# Approximate values from a learned model for real and hypothetical materials

Calculations on Sr₂WNbO₆ (P4/mmm) with ML-r2SCAN+U yield a maximum Drude plasma frequency of 3.64 eV. Calculations on Fe₂PdGa (F4̄3m) with ML-r²SCAN yield a magnetic moment of 1.389 μB/atom. With ML-r²SCAN, we obtain for MoSn (Pnma) an optical reflectivity R at 450 nm of 49.2 %. With ML-r2SCAN+rVV10, we obtain for La₄PTe₃ (Cmmm) an ε″ (interband, 1 eV) of 10.0.